Estimated by a model fitted to DFT

Compound, Theory, Remark, Interfacial work of separation [J/m2]
fcc Co(100)/SiO2(100) (I-42d) interface, surrogate r2SCAN+rVV10, this method failed a lab check: work of separation, 1.95
tetragonal AgInS2(101)/cubic GaSb(100) interface, surrogate r2SCAN+rVV10, -, 0.81
monoclinic SrAl4O7(100)/orthorhombic BaCO3(100) interface, surrogate r2SCAN+rVV10, -, 0.85
P63/mmc Be(0001) on Pm-3n V3Sb(111), surrogate r2SCAN+rVV10, -, 3.53
tetragonal TiAl(110)/tetragonal Sn(110) interface, surrogate r2SCAN+rVV10, -, 2.02
cubic TiIr3(111)/tetragonal Bi2OS2(001) interface, surrogate r2SCAN+rVV10, this method failed a lab check: work of separation, 1.95
tetragonal Ta2B(101)/β-K2SO4(001) interface, surrogate r2SCAN+rVV10, this method failed a lab check: work of separation, 0.69
hexagonal LaCu2(0001)/cubic Cs2TeCl6(111) interface, surrogate r2SCAN+rVV10, this method failed a lab check: work of separation, 2.23